Estimated by a model fitted to DFT

1. Li(111) [Im-3m]/Al(100) [Fm-3m]: surrogate r2SCAN+rVV10 work of separation 1.76 J/m²
2. Cu15Si4(100) [I-43d]/Rh(100) [Fm-3m]: surrogate r2SCAN+rVV10 work of separation 4.7 J/m²
3. SrZrO3(001) [Pnma]/KZnF3(110) [Pm-3m]: surrogate r2SCAN+rVV10 work of separation 2.25 J/m²
4. interface between Li(110) and TiO2(110) (rutile type): surrogate r2SCAN+rVV10 (remark: this method failed a lab check: a work of adhesion's change between two substrates) work of separation 2.45 J/m²
5. NdCd(110) [Pm-3m]/NdSF(001) [P4/nmm]: surrogate r2SCAN+rVV10 (remark: this method failed a lab check: work of separation) work of separation 1.43 J/m²
6. Fm-3m Ba2MgWO6(100) on Fd-3m ZnGa2O4(100): surrogate r2SCAN+rVV10 work of separation 1.96 J/m²
7. NbGe2(10-11) [P6_222]/Li(100) [Im-3m]: surrogate r2SCAN+rVV10 work of separation 2.18 J/m²
8. InGaP2(001) [P-4m2] [zincblende (100)]/PbTiO3(100) [Pm-3m]: surrogate r2SCAN+rVV10 work of separation 1.33 J/m²
9. PdCoO2(01-15) [R-3m]/HfRu(110) [Pm-3m]: surrogate r2SCAN+rVV10 work of separation 3.78 J/m²
10. WSe2(0001) [P6_3/mmc]/La2Pd2O5(100) [P4_2/m]: surrogate r2SCAN+rVV10 work of separation 0.4 J/m²
11. Pm-3m ScPt3(100) on Pa-3 CuS2(100): surrogate r2SCAN+rVV10 work of separation 2.51 J/m²
12. Nd(0001) [P6_3/mmc]/Nb3Au(111) [Pm-3n]: surrogate r2SCAN+rVV10 work of separation 3.02 J/m²
13. Ge(111) [Fd-3m]/Sr4P2O(110) [I4/mmm]: surrogate r2SCAN+rVV10 work of separation 1.11 J/m²
14. ErMg(110) [Pm-3m]/MgTe(11-20) [P6_3mc]: surrogate r2SCAN+rVV10 (remark: this method failed a lab check: work of separation) work of separation 1.11 J/m²
15. Pd3Te2(010) [Cmcm]/Pr2O2Se(01-11) [P-3m1]: surrogate r2SCAN+rVV10 (remark: this method failed a lab check: work of separation) work of separation 0.96 J/m²
16. Ir(100) [Fm-3m]/SnO2(101) [P4_2/mnm]: surrogate r2SCAN+rVV10 (remark: this method failed a lab check: work of separation) work of separation 2.41 J/m²
17. TaNi2(110) [I4/mmm]/CdCl2(0001) [R-3m]: surrogate r2SCAN+rVV10 (remark: this method failed a lab check: work of separation) work of separation 0.37 J/m²
18. Rb2CaH4(001) [I4/mmm]/RbBr(100) [Fm-3m]: surrogate r2SCAN+rVV10 work of separation 0.19 J/m²
19. TiAlN2(001) [P4/mmm] [rock salt (100)]/ZrS(001) [P4/nmm]: surrogate r2SCAN+rVV10 work of separation 1.22 J/m²
20. La2O3(01-11) [P-3m1]/CuAlO2(10-10) [P6_3/mmc]: surrogate r2SCAN+rVV10 work of separation 1.06 J/m²
21. Pt3Ge(101) [I4/mcm]/SnSe(100) [Pnma]: surrogate r2SCAN+rVV10 (remark: this method failed a lab check: work of separation) work of separation 1.23 J/m²
22. MoC(11-20) [P-6m2]/PdGa(100) [P2_13]: surrogate r2SCAN+rVV10 work of separation 3.26 J/m²
23. P4/mmm CuAu(110) on Pnma FeB(001): surrogate r2SCAN+rVV10 work of separation 2.89 J/m²
24. LuIr2(110) [Fd-3m]/Pb(111) [Fm-3m]: surrogate r2SCAN+rVV10 work of separation 2.66 J/m²